Properties predicted by machine learning for real and hypothetical materials

## orthorhombic Tm₂Ir₃Ga₉ [Cmcm]
ML-r2SCAN meta-GGA results
plasma frequency: 3.2 eV